Source of all values: a machine-learned model estimating the named method's output, not calculations or measurements. Some random noise has been added.

The value we adopt for the ML-HSE06 association energy (energy released on pairing, with all species neutral) of an interstitial O atom paired with the P-on-Si substitution at nearest-neighbour distance in SiGe (F-43m) is 0.4 eV.
For reference, the ML-HSE06 sequential binding energy (energy with which the preformed neutral cluster holds one further neutral interstitial) for Si containing vanadium at an interstitial site attached to a cluster of three B substituted next to a vacancy is 3.68 eV.
In ML-HSE06, the binding energy of the added interstitial associated with interstitial Hf held at a monovacancy with two N substituted in its first shell in silicon (remark: all defects neutral) is about 3.4 eV.
We consider germanium containing Y on the Ge sublattice and a vacant lattice site as nearest neighbours, for which the ML-HSE06 neutral binding energy (referenced to the two isolated neutral defects, positive if pairing is favoured) is about 2.9 eV.
What does ML-HSE06 give for the interstitial binding energy (relative to the existing neutral cluster and a distant neutral interstitial, positive if bound) of the complex formed when an interstitial Hf atom joins the dopant-decorated vacancy MgV in germanium? 2.9 eV.
The ML-HSE06 prediction for the binding energy (neutral pair relative to its separate neutral parts, positive if bound) of the nearest-neighbour configuration of Ni on the Si sublattice and interstitial Ru in Si is 1.7 eV.
Entry for Si (Fd-3m) containing an interstitial Ta atom attached to a monovacancy with three In substituted in its first shell (remark: all defects neutral): ML-HSE06 incremental interstitial binding energy = 1.57 eV.
This section concerns Cd at a site normally held by Ge and the Cr_Ge substitutional defect on neighbouring sites in SiGe, ordered as zinc blende (the real alloy is random) (remark: all defects neutral), whose defect-pair binding energy in ML-HSE06 is 0.5 eV.
Based on ML-HSE06, the total cluster binding energy for a monovacancy with one Al and two Te substituted in its first shell in germanium (remark: all defects neutral) is estimated at about 5.7 eV.
Q: What is the ML-HSE06 incremental interstitial binding energy for Ge containing a single S interstitial attached to a vacant site bordered by three Zn in substitutional positions (remark: all defects neutral)? A: about 5.1 eV.
ML-HSE06 trapping energy (energy released when the neutral cluster binds one more neutral interstitial) for a vacancy decorated with four Ga on adjacent substitutional sites in Si (Fd-3m) after capturing interstitial Zr: 2.1 eV.
The ML-HSE06 data give the total binding energy (fully separated minus clustered, neutral charge states throughout) for the SSnV complex in germanium as 2.9 eV.
The predicted interstitial detachment energy (cost of moving the added interstitial far from the cluster, all species neutral) for the defect in germanium made by adding an interstitial Co atom to the As3V cluster, using ML-HSE06, is 2.7 eV.
ML-HSE06 puts the neutral-interstitial binding energy for one W atom in an interstitial position added to the Ge2V complex in Si at 3.05 eV.
With ML-HSE06, the binding energy (separated minus paired, all defects neutral) for the first-neighbour pair formed by Co at a site normally held by Si and the Ni interstitial in SiGe, ordered as zinc blende (the real alloy is random) is 1.5 eV.
Going by ML-HSE06, the pair stabilization energy (energy saved by combining two neutral defects into a neutral complex) for substitutional Cr on the Ge site and Y occupying one Si site side by side in SiGe should be about 2.1 eV.
Checked the ML-HSE06 incremental interstitial binding energy for Ti at an interstitial site bound to the Al4V complex in Ge (Fd-3m) (remark: all defects neutral) and got about 2.1 eV.
[ML-HSE06] The binding energy of the added interstitial for interstitial Nb bound to a monovacancy with two Bi substituted in its first shell in Si (Fd-3m) (remark: all defects neutral) is about 2.28 eV.
